compound & method & interface energy [J/m²] \\
\hline
Ti2Pd–BeTe(110) interface & ML-r2SCAN & 0.56 \\